Estimates for ideal, clean interfaces

With surrogate r²SCAN+rVV10, we obtain for Fm-3m Cu(100) on P63/mmc CuScO2(11-22) (remark: this method failed a lab check: work of separation) a work of separation (WoS) of 1.74 J/m².

With surrogate r²SCAN+rVV10, we obtain for P4/mmm FePd(001) on C2/c Bi2Se3O10(110) (remark: this method failed a lab check: work of separation) a work of separation (WoS) of 3.04 J/m².

Calculations on tetragonal NbPd3 (101) on top of L12 Ni3Si (110) with surrogate r²SCAN+rVV10 yield a work of separation (WoS) of 5.54 J/m².

With surrogate r²SCAN+rVV10, we obtain for Pnnm CrB4(001) on Fm-3m Th(111) a work of separation (WoS) of 3.66 J/m².

With surrogate r²SCAN+rVV10, we obtain for R-3m PtCoO2(0001) on P-62m CaAgAs(10-10) (remark: this method failed a lab check: work of separation) a work of separation (WoS) of 3.81 J/m².

Calculations on tetragonal Co2B (101) on top of CsCl-type YbIn (110) with surrogate r²SCAN+rVV10 yield a work of separation (WoS) of 2.73 J/m².

Calculations on orthorhombic RuP2 (001) on top of 4H SiC (10-10) with surrogate r²SCAN+rVV10 yield a work of separation (WoS) of 3.36 J/m².

Calculations on Pm-3m TiTc(110) on Pnma Ca3AsN(100) with surrogate r²SCAN+rVV10 (remark: this method failed a lab check: work of separation) yield a work of separation (WoS) of 1.1 J/m².

Calculations on cubic ZrRu (110) on top of hexagonal FeSn (0001) with surrogate r²SCAN+rVV10 yield a work of separation (WoS) of 3.63 J/m².

Calculations on fcc Pt (110) on top of tetragonal Sr2TiO4 (001) with surrogate r²SCAN+rVV10 (remark: this method failed a lab check: work of separation) yield a work of separation (WoS) of 1.46 J/m².

With surrogate r²SCAN+rVV10, we obtain for Sc(0001) on Mo2C(111) (ζ-Fe2N structure) (remark: this method has passed no lab check, and failed one on pairs that react) an interfacial cleavage energy of 3.91 J/m².

Calculations on cubic HfC (100) on top of hexagonal Ti2InN (10-10) with surrogate r²SCAN+rVV10 yield a work of separation (WoS) of 1.38 J/m².

Calculations on spinel ZnCr2O4 (100) on top of orthorhombic BaTiO3 (100) with surrogate r²SCAN+rVV10 yield a work of separation (WoS) of 1.98 J/m².

With surrogate r²SCAN+rVV10, we obtain for P63/mmc Ti2GaN(0001) on Pnnm NiSb2(110) a work of separation (WoS) of 3.97 J/m².

With surrogate r²SCAN+rVV10, we obtain for cubic ScB12 (111) on top of hexagonal SrPd5 (0001) a work of separation (WoS) of 4.56 J/m².

Calculations on orthorhombic AlInN2 (010) [wurtzite (10-10)] on top of monazite-type LaVO4 (010) with surrogate r²SCAN+rVV10 yield a work of separation (WoS) of 0.95 J/m².